Estimates from a network trained on simulations for real and hypothetical materials (not calculations):

With ML-r²SCAN, we obtain for In2MnNi2Ga [C2] a shear modulus of 50 GPa. Calculations on amorphous Ti1O1.71N0.19 on Si3Ge with ML-r2SCAN with hybrid band edges (remark: a learned potential made the glass; this method failed a lab check) yield a conduction band discontinuity (Ti₁O₁.₇₁N₀.₁₉ minus Si₃Ge) of 0.15 eV. With ML-r²SCAN, we obtain for VCrMn2 [P4/mmm] a free-carrier plasma frequency of 4.77 eV. With ML-r²SCAN, we obtain for the magnesium beryllium selenide MgBe₃Se₄ [No. 215] a mean linear CTE at 300 K of 7.6 10⁻⁶/K. With an ML model of a dielectric-dependent hybrid+SOC, we obtain for the junction between β-AlₓIn₁₋ₓGaO₃ (x = 0.5) and β-(InₓGa₁₋ₓ)₂O₃ (x = 0.125), (001) orientation, at the in-plane lattice constant of β-Ga₂O₃ (remark: this method failed a lab check) a VBO (β-Al₀.₅In₀.₅GaO₃ − β-In₀.₂₅Ga₁.₇₅O₃) of 0.21 eV. Calculations on amorphous 79SiO₂–21WO₃ (mol%) with ML-r2SCAN with HSE06's shift (remark: a learned potential made the glass; this method failed a lab check) yield an estimated band gap energy by the Tauc method of 4.71 eV. Calculations on the lithium calcium vanadium oxide Li₉Ca₃V₃O₁₆ [No. 82] with ML-r²SCAN yield a high-frequency dielectric constant ε∞ (r2SCAN) of 3.23. With ML-HSE06+SOC, we obtain for the junction between In₀.₅Ga₀.₅As₀.₉₃₇₅Sb₀.₀₆₂₅ and AlAs₁₋ₓPₓ (x = 0.25), (001) orientation, at the in-plane lattice constant of AlP (remark: this method failed a lab check) a CBO (AlAs₀.₇₅P₀.₂₅ − In₀.₅Ga₀.₅As₀.₉₃₇₅Sb₀.₀₆₂₅) of 0.10 eV. With ML-r²SCAN, we obtain for the (100) surface of BaCaF4 [Cmc21] (from the bulk band edges) a valence band maximum below the vacuum level of 7.20 eV. With an ML model of a dielectric-dependent hybrid+SOC, we obtain for Ca0.5Pb0.5Zr0.75Sn0.25O3/KTaO3 on KTaO3(001) (remark: this method failed a lab check) a VBO (Ca₀.₅Pb₀.₅Zr₀.₇₅Sn₀.₂₅O₃ − KTaO₃) of 1.06 eV. With ML-r²SCAN, we obtain for the copper titanium oxide Cu₂TiO₄ [No. 14] a static dielectric constant of 18.3. Calculations on Fm-3m LaSb(100) on C2/c Bi2Se3O10(100) with ML-r2SCAN+rVV10 (remark: this method failed a lab check) yield an interface separation energy of 0.93 J/m^2. With ML-r2SCAN+rVV10, we obtain for amorphous Zr71Ti16Si13 oxide (remark: a learned potential made the glass) a mass density ρm of 4.86 g cm⁻³. Calculations on TaPCl₆O₈ [No. 11] with ML-r2SCAN+rVV10 yield a shear modulus of 8.3 GPa. Calculations on amorphous 66.3SiO₂–20.5Al₂O₃–13.3CaO (mol%) with ML-r2SCAN+rVV10 (remark: a learned potential made the glass) yield a mass density ρm of 2.54 g cm⁻³. With an ML model of the study of a defect (r2SCAN+rVV10, against HSE06's band edges), we obtain for a substitutional phosphorus impurity at the sulfur site (P_S) in arsenic trisulfide [No. 2] (remark: further charges may be stable) an energy of formation of the defect with the Fermi energy at the gap centre, in the growth limit that favours it of 1.81 eV. With ML-HSE06, we obtain for Sc₂Al₃Ga₉GeO₂₃ [No. 193] an estimated band gap Eg of 4.90 eV. With ML-r²SCAN, we obtain for the Ba-Au-Co compound BaAu₂Co [No. 164] a shear modulus of 20.7 GPa. With ML-r2SCAN+rVV10, we obtain for a-Ga₅Se₆₄S₃₁ (remark: a learned potential made the glass) a Young's modulus of 11.8 GPa. With ML-HSE06+SOC, we obtain for the junction between InₓGa₁₋ₓAs (x = 0.5) and CdₓMg₁₋ₓSe (x = 0.3125), (001) orientation, at the in-plane lattice constant of Zn₀.₁₂₅Cd₀.₈₇₅Se (remark: this method failed a lab check) a VBO (In₀.₅Ga₀.₅As − Cd₀.₃₁₂₅Mg₀.₆₈₇₅Se) of 1.44 eV. Calculations on a (1 0 1̄)-oriented surface of Al-Ag-Sn compound AlAg₃Sn [No. 11] with ML-r²SCAN yield a surface energy σ of 0.68 J/m^2. With ML-r²SCAN, we obtain for PrBSe₃ [No. 62] a bulk modulus B0 of 49.7 GPa. With ML-r²SCAN, we obtain for amorphous 85.7SiO₂–12.6Al₂O₃–1.7Ta₂O₅ (mol%) (remark: a learned potential made the glass) an energy of formation (E_form) of -2.94 eV per atom. Calculations on Be3SnGe2Sb3P3 [P2/c] (temperature: 300) with ML-r2SCAN+rVV10 yield a r2SCAN-BTE orientationally averaged lattice thermal conductivity at 300 K in the isotopically pure limit of 18.0 W/(m·K).